{"compound": "WSSe", "space_group": "P-6m2", "method": "ML-r²SCAN+rVV10", "shear modulus of elasticity [GPa]": 41.1}
{"compound": "PdPt6Cu intermetallic", "space_group": "P4/nmm", "method": "ML-r2SCAN", "plasma energy ħω_p [eV]": 6.00}
{"compound": "cerium gadolinium nitride (CeGd4N5)", "space_group": "I4/m", "system": "(110) surface", "method": "ML-r2SCAN", "work function φ [eV]": 2.01}
{"compound": "Sr2CaZnGa6Ni4", "space_group": "C2/m", "method": "ML-r2SCAN", "plasma energy ħω_p [eV]": 3.87}